{"formula": "U2ZrN3", "sg": "P-3m1", "case": "(10-10) surface", "xc": "ML-DFT-r2SCAN", "work function [eV]": 3.1}
{"formula": "Si (110) with a VNi2 overlayer", "xc": "ML-DFT-r2SCAN", "interface energy [J/m²]": -0.3}
{"formula": "topaz (Al2SiO4F2)", "case": "Al and Si on each other's sites, charge: 0", "xc": "ML-DFT-r2SCAN", "energy to exchange two nearby atoms [eV]": 1.7}
{"formula": "MnAg6Ni", "sg": "P4/mmm", "xc": "ML-DFT-r2SCAN", "shear modulus [GPa]": 34}
{"formula": "orthorhombic Cr3C2 (001)/hexagonal BaNiO3 (10-10) interface", "xc": "ML-r²SCAN+rVV10 with HSE06 band edges", "remark": "this method failed a lab check", "electron barrier [eV]": 0.5}
{"formula": "orthorhombic Bi2MoO6 (110)/monoclinic SrAl4O7 (100) junction", "xc": "ML-r²SCAN+rVV10 with HSE06 band edges", "valence offset (film less substrate) [eV]": 0.1}
{"formula": "VSc7Cl8", "sg": "R-3m", "xc": "ML-r²SCAN+rVV10", "plasma frequency [eV]": 1.5}
{"formula": "cubic Al (100)/hexagonal BaAgSb (10-10) interface", "xc": "ML-r²SCAN+rVV10", "remark": "this method failed a lab check", "work of separation [J/m²]": 0.9}
{"formula": "Sr0.5Pb0.5SnO3/PbSnO3 on BaSn0.5Ge0.5O3(001)", "xc": "an ML model of a dielectric-dependent hybrid + spin-orbit coupling", "remark": "this method failed a lab check", "electron barrier from the first layer into the second [eV]": -0.1}
{"formula": "Ga16Si28Te33S23 glass (at.%)", "xc": "an ML model of a learned potential", "density [g/cm³]": 3.7}
{"formula": "Na2HgHfTe2S2", "sg": "C2", "xc": "ML-G0W0 with spin-orbit coupling", "predicted band gap [eV]": 2.3}
{"formula": "Zn12Ni14As13", "sg": "P1", "case": "(01-1) face", "xc": "ML-DFT-r2SCAN", "surface energy [J/m²]": 1.0}
{"formula": "Ag(111) on LiAlO2(100) (γ-LiAlO2 structure)", "xc": "ML-r²SCAN+rVV10 with HSE06 band edges", "electron barrier [eV]": 2.5}
{"formula": "C4H10TeSe2Br4", "sg": "P1", "xc": "ML-r²SCAN+rVV10", "formation energy [eV per atom]": -0.2}
{"formula": "La0.57Hf0.36Si0.07O1.57N0.1 glass", "xc": "ML-r²SCAN+rVV10", "remark": "a learned potential made the glass", "formation energy [eV/atom]": -3.6}
{"formula": "Ru4TaYGe2", "sg": "P4/mmm", "case": "(113) face", "xc": "ML-DFT-r2SCAN", "work function [eV]": 3.8}
{"formula": "amorphous Sc43Se41Te16", "xc": "ML-r²SCAN+rVV10", "remark": "a learned potential made the glass", "formation energy [eV/atom]": -1.4}
{"formula": "amorphous Zr36Hf28La19Si17 oxide", "xc": "ML-r²SCAN with HSE06's shift", "remark": "a learned potential made the glass; this method failed a lab check", "predicted Tauc gap [eV]": 5.4}
{"formula": "CoTi3Si2C", "sg": "Cm", "xc": "ML-DFT-r2SCAN", "bulk modulus [GPa]": 178}
{"formula": "P2/c ScNbO4(010) on R-3 ZnPtF6(01-12)", "xc": "ML-r²SCAN+rVV10 with HSE06 band edges", "valence offset (film less substrate) [eV]": 0.7}
{"formula": "C8H15F6N2In", "sg": "P21/m", "xc": "ML-DFT-HSE06", "predicted band gap [eV]": 7.0}
{"formula": "Sc2Ni7", "sg": "Ama2", "xc": "ML-DFT-r2SCAN", "formation energy [eV per atom]": -0.4}
{"formula": "InGaP2 (001) with an YRh overlayer", "xc": "ML-r²SCAN with HSE06 band edges", "remark": "this method failed a lab check", "electron barrier [eV]": 0.5}
{"formula": "hexagonal TlInS2 (0001)/cubic CdS (110) junction", "xc": "ML-r²SCAN+rVV10 with HSE06 band edges", "valence offset (film less substrate) [eV]": 1.6}
{"formula": "SnScCuS3", "sg": "P21/m", "case": "(102) face, from the bulk band edges", "xc": "ML-DFT-HSE06", "ionization energy [eV]": 5.1}
{"formula": "Ca11NaSb6", "sg": "P4/nmm", "case": "(102) face", "xc": "ML-r²SCAN+rVV10", "work function [eV]": 2.9}
{"formula": "AlAs (001) with a VCoSi overlayer", "xc": "ML-DFT-r2SCAN", "interface energy [J/m²]": 1.9}
{"formula": "In0.125Ga0.875As0.9375P0.0625/AlGaAs (Al fraction 0.375) heterojunction, strained to GaAs (110)", "xc": "ML-HSE06 + spin-orbit coupling", "remark": "this method failed a lab check", "hole barrier from the first layer into the second [eV]": 0.2}
{"formula": "RuAgCsF6", "sg": "C2", "xc": "ML-DFT-r2SCAN", "hole mass [m_e]": 22}
{"formula": "K (110)/corundum-type Al2O3 (01−12)", "xc": "ML-r²SCAN+rVV10 with HSE06 band edges", "electron barrier [eV]": 2.7}
{"formula": "Rh7Ni6Ga6In14Al16", "sg": "P4mm", "case": "neutral Ga monovacancy, Ga-rich", "xc": "ML-DFT-r2SCAN", "formation energy [eV]": 0.5}
{"formula": "WCrO3", "sg": "P21/c", "xc": "ML-DFT-r2SCAN", "electronic permittivity by r2SCAN": 11}